Wherever a method is named below, the value is a machine-learned estimate of what it would give, not a calculation or measurement. Some random noise has been added.

System: Ti(0001) on ZnF2(100) with 11.0 atoms of carbon per square nanometre where the two meet (remark: not checked against measurements); functional: ML-r2SCAN meta-GGA; work of separation (relaxed, with the impurity staying on whichever surface gives the lower energy): 1.8 J/m2.
Estimated binding energy (positive if they attract) (between neutral defects) for the Al_Ge-Cr_i associate in zinc-blende Si0.5Ge0.5 (compositionally ordered alloy) (ML-HSE06 hybrid DFT): 1.86 eV.
For substitutional nitrogen on the Ge site at the Ge(110) face beneath a layer of LaGe (relaxed from COD 7222537) (remark: an idealized interface), ML-r2SCAN meta-GGA gives the best-site segregation energy (interface minus semiconductor interior) as -3.9 eV.
Note that the ML-r2SCAN meta-GGA relaxed work of separation (impurity left on the energetically preferred surface) for the W(110)/NbB(010) boundary decorated with 12.0 atoms of hydrogen per square nanometre (remark: not checked against measurements) is about 3.5 J/m2.
Checked the ML-r2SCAN meta-GGA segregation energy (best interface site versus semiconductor bulk, negative values favour pile-up) for an extra niobium atom between lattice sites at the junction of Hf5Ge3 and Si(110) (remark: an idealized interface) and got -3.3 eV.
Within the ML-HSE06 hybrid DFT approximation, the binding energy Eb for neutral defects (positive if bound) for a defect pair of an As-on-O substitution and a Pt interstitial defect in monoclinic ZrO2 (P21/c, no. 14) takes the value about 3.7 eV.
Evaluating the dopant segregation energy (best interface site relative to the semiconductor interior, negative if the interface is preferred) for the Nb/SiGe(001) heterointerface hosting the magnesium-on-Si substitution (remark: an idealized interface) with ML-r2SCAN meta-GGA gives -2.6 eV.
Applied to the Si–Br complex (SiO–BrO) in rhombohedral LaAlO₃, ML-HSE06 hybrid DFT gives the E_b (energy released on pairing) for neutral defects as 3.2 eV.
In the ML-r2SCAN meta-GGA description of In(101)/baddeleyite-structured ZrO2(111) with 9.4 atoms of fluorine per square nanometre between film and substrate (remark: not checked against measurements), the relaxed separation work (lower of the values for leaving the impurity on the film or on the substrate) is about 1.25 J/m2.
